# A fitted model's guesses for materials that may not exist (not calculations)

ML-DFT-r2SCAN predicts that Ga2Rh2CaB (P4/mmm, no. 123) has an avg. Im ε_inter for λ from 800 to 2500 nm of 23.8. ML-DFT-r2SCAN predicts that Mn2CuSn2 (Pmma) has an avg. Im ε_inter for λ from 800 to 2500 nm of 44.9. ML-DFT-r2SCAN gives SnZrSc4 (P4/mmm, no. 123) an avg. Im ε_inter for λ from 800 to 2500 nm of 37.9. ML-DFT-r2SCAN gives Tm4Ni3Zn (R-3m) an avg. Im ε_inter for λ from 800 to 2500 nm of 23.2.